A fitted model's guesses for real and hypothetical materials (not first-principles results)

ML-r²SCAN predicts that melt-quenched amorphous Al₀.₃₆Sc₀.₂₈Si₀.₂₇La₀.₀₉O₁.₃₈N₀.₁₇ (remark: a learned potential made the glass) has a form. energy of -3.06 eV per atom.